Estimates for ideal, clean interfaces

Calculations on the trigonal AgScSe2(10-12)/orthorhombic germanium selenide (100) interface with ML-estimated r2SCAN+rVV10 yield a W_sep of 0.45 J/m2. Calculations on a film of magnesium(0001) on rutile-type germanium dioxide (110) with ML-estimated r2SCAN+rVV10 (remark: this method failed a lab check: a work of adhesion's change between two substrates) yield a W_sep of 1.74 J/m2. Calculations on the hexagonal niobium gallium carbide (0001)/cubic potassium magnesium fluoride (100) interface with ML-estimated r2SCAN+rVV10 (remark: this method failed a lab check: work of separation) yield a W_sep of 0.88 J/m2. With ML-estimated r2SCAN+rVV10, we obtain for V(110) on TaN-ended TaN(10−11) (tungsten carbide structure) (remark: this method has passed no lab check, and failed one on pairs that react) a W_sep of 4.95 J/m2. Calculations on the bct indium(101)/monoclinic Ba2Bi2O5(100) interface with ML-estimated r2SCAN+rVV10 (remark: this method failed a lab check: work of separation) yield a W_sep of 0.66 J/m2. Calculations on I41/amd Sn(110) on P-3m1 SrMg2Bi2(0001) with ML-estimated r2SCAN+rVV10 (remark: this method failed a lab check: work of separation) yield a W_sep of 0.73 J/m2. With ML-estimated r2SCAN+rVV10, we obtain for the orthorhombic divanadium carbide (010)/hexagonal vanadium aluminum carbide (0001) interface a W_sep of 5.18 J/m2. Calculations on the tetragonal Hf3Si2(100)/hexagonal AuSn(0001) interface with ML-estimated r2SCAN+rVV10 yield a W_sep of 3.38 J/m2. With ML-estimated r2SCAN+rVV10, we obtain for the oP10-CrB4(100)/orthorhombic platinum silicide (011) interface a W_sep of 4.08 J/m2. Calculations on the hexagonal vanadium aluminum carbide (0001)/tetragonal Ga2AsP(100) [zincblende (110)] interface with ML-estimated r2SCAN+rVV10 (remark: this method failed a lab check: work of separation) yield a W_sep of 3.08 J/m2. With ML-estimated r2SCAN+rVV10, we obtain for the monoclinic Pd5B2(100)/pyroxene-type BiGaO3(010) interface (remark: this method failed a lab check: work of separation) a W_sep of 1.28 J/m2. With ML-estimated r2SCAN+rVV10, we obtain for the hexagonal cobalt(0001)/cubic Pd13Te3(100) interface a W_sep of 3.05 J/m2.